Surrogate-model predictions

Compound; Functional; Remark; Result
CuAlTe₂(110) [I4̄2d] covered by Al(111) [Fm3̄m]; ML-r²SCAN+rVV10; this method failed a lab check: work of separation; ideal work of separation (W_sep) 0.7 J/m^2
AuSn₄(010) [Ccce] covered by PrPt₂(111) [Fd3̄m]; ML-r²SCAN+rVV10; -; ideal work of separation (W_sep) 2.5 J/m^2
CuInTe₂(001) [I4̄2d] covered by Hg₃S₂Cl₂(100) [I2₁3]; ML-r²SCAN+rVV10; -; ideal work of separation (W_sep) 0.9 J/m^2
Pbcn Mo2C(010) on I4122 CdAs2(100); ML-r²SCAN+rVV10; this method failed a lab check: work of separation; ideal work of separation (W_sep) 2.4 J/m^2
Pd₃Te₂(110) [Cmcm] covered by Ir₂Si(001) [Pnma]; ML-r²SCAN+rVV10; -; ideal work of separation (W_sep) 2.4 J/m^2
LaGa₂(101̄2) [P6/mmm] covered by LaMg(100) [Pm3̄m]; ML-r²SCAN+rVV10; -; ideal work of separation (W_sep) 2.1 J/m^2
TiAlN₂(001) [P4/mmm] [rock salt (100)] covered by PtGe₂(010) [Pnnm]; ML-r²SCAN+rVV10; -; ideal work of separation (W_sep) 2 J/m^2
P63/mmc Hf3Al3C5(0001) on Fm-3m Co2FeAl(100); ML-r²SCAN+rVV10; -; ideal work of separation (W_sep) 3.9 J/m^2
Ta₂N(0001) [P3̄1m] covered by ErMg(110) [Pm3̄m]; ML-r²SCAN+rVV10; -; ideal work of separation (W_sep) 3.8 J/m^2
YAlO₃(110) [Pnma] covered by ErMg(111) [Pm3̄m]; ML-r²SCAN+rVV10; this method failed a lab check: work of separation; ideal work of separation (W_sep) 2.2 J/m^2
Sb₂S₃(100) [Pnma] covered by TiW(110) [Fd3̄m] [bcc (110)]; ML-r²SCAN+rVV10; this method failed a lab check: work of separation; ideal work of separation (W_sep) 3.1 J/m^2
MnPt(001) [P4/mmm] covered by LaCu₂(101̄1) [P6/mmm]; ML-r²SCAN+rVV10; -; ideal work of separation (W_sep) 2.9 J/m^2
OsAl₂(001) [I4/mmm] covered by InBi(001) [P4/nmm]; ML-r²SCAN+rVV10; this method failed a lab check: work of separation; ideal work of separation (W_sep) 1.1 J/m^2
P6/mmm ZrB2(10-11) on P63/mmc WS2(0001); ML-r²SCAN+rVV10; this method failed a lab check: work of separation; ideal work of separation (W_sep) 0.7 J/m^2
NiSi₂(111) with a Ba(110) overlayer; ML-r²SCAN+rVV10; this method has passed no lab check, and failed one on pairs that react; separation work 2 J/m^2
P4/mbm V3B2(201) on Fm-3m ZrN(100); ML-r²SCAN+rVV10; -; ideal work of separation (W_sep) 3 J/m^2